ML-r²SCAN predicts that In3O3(PO4) (space group R3m) has a shear elastic modulus of 43.5 GPa.